Estimated by a model fitted to DFT

P-3m1 Nd2O2Se(0001) on P-3c1 Mg4Ta2O9(0001); ML-predicted r²SCAN+rVV10; work of separation: 1.03 J/m^2
film of KNdTe2(10-14) [R-3m] on Na3OCl(110) [Pm-3m]; ML-predicted r²SCAN+rVV10; work of separation: 0.77 J/m^2
Mg(0001) on CaWO4(001) (scheelite structure); ML-predicted r²SCAN+rVV10 (remark: this method failed a lab check: a work of adhesion's change between two substrates); work of separation: 0.52 J/m^2
MoSi2(101) with a Co(0001) overlayer; ML-predicted r²SCAN+rVV10 (remark: this method has passed no lab check, and failed one on pairs that react); work of separation: 4.17 J/m^2
film of Pt2Si(101) [I4/mmm] on CdBr2(0001) [P63mc]; ML-predicted r²SCAN+rVV10 (remark: this method failed a lab check: work of separation); work of separation: 0.49 J/m^2
P63/mmc Hf2S(10-12) on P63/mmc Be(0001); ML-predicted r²SCAN+rVV10; work of separation: 2.94 J/m^2
film of ScPt(110) [Pm-3m] on Ir(110) [Fm-3m]; ML-predicted r²SCAN+rVV10; work of separation: 4.6 J/m^2
film of YCu5(10-10) [P6/mmm] on Pa(110) [I4/mmm]; ML-predicted r²SCAN+rVV10; work of separation: 3.25 J/m^2
film of NbSe2(0001) [P63/mmc] on FeSi(110) [P213]; ML-predicted r²SCAN+rVV10 (remark: this method failed a lab check: work of separation); work of separation: 1.13 J/m^2
R-3m LiPb(11-20) on P42/mnm RuO2(100); ML-predicted r²SCAN+rVV10; work of separation: 1.82 J/m^2
film of InGaSb2(001) [P-4m2] [zincblende (100)] on ZnSnSb2(100) [I-42d]; ML-predicted r²SCAN+rVV10; work of separation: 0.83 J/m^2
film of GaP(100) [F-43m] on MgAs4(100) [P41212]; ML-predicted r²SCAN+rVV10; work of separation: 1.16 J/m^2